Machine-learning estimates for known or invented materials (not calculations):

LiSb2TeS3 [#166]; ML-hybrid DFT (HSE06); predicted band-gap energy 0.00 eV
LiNS2·H2S [P21/c]; ML-hybrid DFT (HSE06); predicted band-gap energy 3.41 eV